Machine-learning estimates, not calculations

| compound | functional | remark | result |
|---|---|---|---|
| Re(10-10)/YCuS2(100) | surrogate r2SCAN+rVV10 | this method failed a lab check: work of separation | separation work 1.9 J m-2 |
| CaS(100)/LaP(100) | surrogate r2SCAN+rVV10 | - | separation work 0.5 J m-2 |
| Pt(100)/Ba3SnO(110) | surrogate r2SCAN+rVV10 | - | separation work 2.2 J m-2 |
| Fm-3m LaS(100) on P63/mmc Os(0001) | surrogate r2SCAN+rVV10 | - | separation work 2.4 J m-2 |
| HfC(100)/GaO2H(100) | surrogate r2SCAN+rVV10 | this method failed a lab check: work of separation | separation work 0.7 J m-2 |
| monoclinic HfO2(111)/SrS2(001) | surrogate r2SCAN+rVV10 | - | separation work 0.8 J m-2 |
| P63/mmc Ti2InN(0001) on Pm-3m YAg(110) | surrogate r2SCAN+rVV10 | - | separation work 3.1 J m-2 |
| ferroelectric orthorhombic ZrO2(100)/ferroelectric orthorhombic HfO2(100) | surrogate r2SCAN+rVV10 | - | separation work 3.4 J m-2 |
| Pd3Te2(010)/InTe(111) | surrogate r2SCAN+rVV10 | - | separation work 1.5 J m-2 |
| TiAl(101)/MoO3(100) | surrogate r2SCAN+rVV10 | this method failed a lab check: work of separation | separation work 3.3 J m-2 |
| HoRh(110)/CsAu(110) | surrogate r2SCAN+rVV10 | this method failed a lab check: work of separation | separation work 1.1 J m-2 |
| ThTe(111)/CoGe2(110) | surrogate r2SCAN+rVV10 | - | separation work 3 J m-2 |
| P-6m2 NbN(10-11) on Pm-3m Pd3Sn(110) | surrogate r2SCAN+rVV10 | - | separation work 3.7 J m-2 |
| NbAs2(20-1)/PdTe(10-10) | surrogate r2SCAN+rVV10 | - | separation work 0.9 J m-2 |
| Cr5B3(112)/ScGe(001) | surrogate r2SCAN+rVV10 | - | separation work 3.2 J m-2 |
| Ru(0001) coating on Ta-terminated TaB2(0001) | surrogate r2SCAN+rVV10 | this method has passed no lab check, and failed one on pairs that react | ideal work of separation (W_sep) 6.1 J m-2 |
| Al3Sc(111) coating on N-terminated Ta2N(11−21) | surrogate r2SCAN+rVV10 | this method has passed no lab check, and failed one on pairs that react | ideal work of separation (W_sep) 2.4 J m-2 |
| Tm(0001)/Pt2Si(101) | surrogate r2SCAN+rVV10 | - | separation work 4.1 J m-2 |
| Ni3C(01-12)/cubic C(111) | surrogate r2SCAN+rVV10 | this method failed a lab check: work of separation | separation work 5 J m-2 |
| I-42d ZnGeAs2(110) on Fm-3m PbTe(110) | surrogate r2SCAN+rVV10 | - | separation work 0.5 J m-2 |
| P6/mmm AlB2(10-11) on Cmcm YSi(010) | surrogate r2SCAN+rVV10 | - | separation work 2.1 J m-2 |
| Nb2AlC(10-10)/RuO2(100) | surrogate r2SCAN+rVV10 | - | separation work 3.4 J m-2 |
| I-42d CuBS2(110) on P42/nmc ZrO2(001) | surrogate r2SCAN+rVV10 | - | separation work 1.1 J m-2 |
| Nb4N5(001)/Li(100) | surrogate r2SCAN+rVV10 | - | separation work 2 J m-2 |